Rough figures, taken from calculations and perturbed at random

compound; space group; case; theory; remark; result
ZrSiO4; I4_1/amd, tetragonal; Y substituting for Zr adjacent to Al substituting for Si; approximate HSE06 hybrid DFT; -; acceptor level (0/-1) below Ec 5.81 eV
bixbyite In2O3; -; Mo substituting for In adjacent to Mg substituting for In; approximate HSE06 hybrid DFT; at or just beyond a band edge in HSE06; donor level (+1/0) below Ec -0.01 eV
rutile TiO2; P42/mnm; Mg on Ti's site next to interstitial H; approximate HSE06 hybrid DFT; "sensitive to the host's soft mode; the host may rearrange around Mg_Ti–H_i(+2); the host may rearrange around Mg_Ti–H_i(+1)"; double donor level (+2/+1) below Ec 3.44 eV
hafnium oxide HfO2; Pca2_1, orthorhombic; O interstitial adjacent to Ti substituting for Hf; approximate HSE06 hybrid DFT; Ti_Hf–O_i(-6) may not be converged; transition level (-4/-6) below Ec 0.16 eV